Rough figures, taken from calculations and perturbed at random.

Applied to SnSe$_{2}$/Sb$_{2}$Te$_{2}$Se bilayer (remark: unreliable, as it has next to no gap; this method failed a lab check: barrier for holes), approximate r2SCAN+rVV10 with HSE06 band edges gives the hole barrier from the lower sheet into the upper as about 0.79 eV.
Next is Zn replacing Al, Ga or In at the interface of In$_{0.5}$Al$_{0.5}$P grown on (001) In$_{0.5}$Ga$_{0.5}$P (0.78×10¹⁴ per cm²), where approximate DFT (r2SCAN) puts the segregation energy (from the interior of In0.5Ga0.5P) at about 0.1 eV.
The metastable transition level below conduction band (+1/0) obtained with approximate hybrid DFT (HSE06) for interstitial H next to interstitial H in α-quartz GeO2 (P3121) is about 2.08 eV.
In this work, the electron barrier from the first layer into the second for the interface of Al$_{0.5}$Ga$_{0.5}$As$_{0.625}$P$_{0.375}$ with In$_{0.6875}$Al$_{0.3125}$P, coherently strained to (001)-oriented GaAs at the approximate HSE06 with spin–orbit coupling level is about -0.1 eV.
In approximate hybrid DFT (HSE06), the binding energy (positive if they attract) (between neutral defects) associated with C on O's site next to Ca on Ga's site in β-Ga2O3 (C2/m) is about 1.79 eV.
For a defect pair of interstitial F and interstitial F in bixbyite In$_{2}$O$_{3}$ (remark: F_i–F_i(0) can rearrange into a lower defect; F_i–F_i can rearrange into a lower defect; F_i can rearrange into a lower defect), we find the approximate hybrid DFT (HSE06) binding energy (positive if they attract) (F_i(0) + F_i(0) → F_i–F_i(0)) to be about -0.03 eV.
The approximate r2SCAN+rVV10 with HSE06 band edges prediction for the valence offset (film less substrate) of GaAs(100) (F$\bar{4}$3m)/RbF(100) (Fm$\bar{3}$m) is about 5.14 eV.
In the approximate hybrid DFT (HSE06) description of a vacancy of As next to interstitial H in zinc-blende GaAs (F-43m) (remark: v_As–H_i can rearrange into a lower defect; v_As can rearrange into a lower defect), the binding energy (positive if they attract) (Fermi level at mid-gap) is 1.71 eV.
